The numbers that follow are not calculations or measurements: all are machine-learned estimates of what the specified method would give. Some random noise has been added.

We consider Ge with substitutional Mo on the Ge site sitting right next to vanadium on a host lattice site (remark: all defects neutral), for which the ML-predicted HSE06 binding energy is 2.1 eV.
ML-predicted HSE06 | SiGe with the Cu-on-Si substitution sitting right next to Ca at a site normally held by Ge (remark: all defects neutral) | defect-defect binding energy | 2.0 eV
ML-predicted HSE06 puts the stepwise interstitial binding energy for the defect in germanium made by adding the Al_i defect to a complex of one vacancy and one As on adjoining lattice sites (remark: all defects neutral) at 5.3 eV.
ML-predicted HSE06 puts the attachment energy (one extra neutral interstitial joining a neutral cluster, positive if bound) for the Be3V complex in Ge after capturing an extra Mn atom between lattice sites at about 1.96 eV.
For the Bi-on-Si substitution in the first coordination shell of an extra Ta atom between lattice sites in SiGe, ordered as zinc blende (the real alloy is random) (remark: all defects neutral), the ML-predicted HSE06 binding energy is -0.2 eV.
We consider an extra Mn atom between lattice sites with a single Zr interstitial as its nearest neighbour in silicon, for which the ML-predicted HSE06 pair dissociation energy (energy needed to split the neutral pair into isolated neutral defects) is 0.87 eV.
The ML-predicted HSE06 pair binding energy (energy of the isolated neutral defects minus that of the neutral pair) for Se on the Ge sublattice immediately neighbouring one N atom in an interstitial position in SiGe, ordered as zinc blende (the real alloy is random) is 2.0 eV.
Entry for an extra vanadium atom between lattice sites attached to a vacancy with four Mg on neighbouring lattice sites in Ge: ML-predicted HSE06 neutral-interstitial binding energy = about 2.27 eV.
For C on the Si sublattice next to Ag at an interstitial site in SiGe, we find the ML-predicted HSE06 defect binding energy (pair and separate parts all uncharged, positive means bound) to be about 0.45 eV.
The ML-predicted HSE06 value of the attachment energy (one extra neutral interstitial joining a neutral cluster, positive if bound) for the vacancy-centred CV cluster in Ge with one Au atom in an interstitial position attached is about 4.65 eV.
Next is the defect in germanium made by adding an interstitial N atom to a cluster of one As substituted next to a vacancy, where ML-predicted HSE06 puts the interstitial detachment energy (cost of moving the added interstitial far from the cluster, all species neutral) at about 3.2 eV.
